Machine-learning estimates, not calculations

1. Fm-3m Co(100) on P-62m CaAgAs(10-10): ML-estimated r2SCAN+rVV10 (remark: this method failed a lab check: work of separation) work of separation per unit area 2.5 J m-2
2. L12-ordered CuAu3(111) on a cubic Fe(110) substrate: ML-estimated r2SCAN+rVV10 work of separation per unit area 3.6 J m-2
3. Pt3Sn(111)/WO2(100) (tugarinovite structure) stack: ML-estimated r2SCAN+rVV10 (remark: this method has passed no lab check, and failed one on pairs that react) interface separation energy 1.9 J m-2
4. orthorhombic Ru5Si3(100) on a hexagonal Co(10-10) substrate: ML-estimated r2SCAN+rVV10 work of separation per unit area 4.5 J m-2